Tl₂CeBr₆ in #148
functional: ML-r²SCAN+rVV10
E_coh per atom: 3.37 eV atom⁻¹

Y₅Ga₄ in #64
functional: ML-r2SCAN
E_coh per atom: 4.19 eV atom⁻¹

Mg2Co5PdSi2 in P4/mbm
functional: ML-r2SCAN
E_coh per atom: 4.22 eV atom⁻¹

Ca₃CuSi₃ in #12
functional: ML-r2SCAN
E_coh per atom: 3.98 eV atom⁻¹

Sr₂Mg₁₇ in #166
functional: ML-r²SCAN+rVV10
E_coh per atom: 1.87 eV atom⁻¹

Hf₂NbNi in #123
functional: ML-r2SCAN
E_coh per atom: 6.16 eV atom⁻¹

IrSeF in R-3
functional: ML-r²SCAN+rVV10
E_coh per atom: 4.61 eV atom⁻¹

MgPtSn₂ in #164
functional: ML-r2SCAN
E_coh per atom: 3.93 eV atom⁻¹

KHI in C2/m
functional: ML-r²SCAN+rVV10
E_coh per atom: 2.67 eV atom⁻¹

KAg₃GaRu₃O₁₂ in #148
functional: ML-r2SCAN
E_coh per atom: 4.31 eV atom⁻¹

TaCu₂Pt₅ in #139
functional: ML-r2SCAN
E_coh per atom: 6.01 eV atom⁻¹

AgEuPS₄ in #142
functional: ML-r2SCAN
E_coh per atom: 3.84 eV atom⁻¹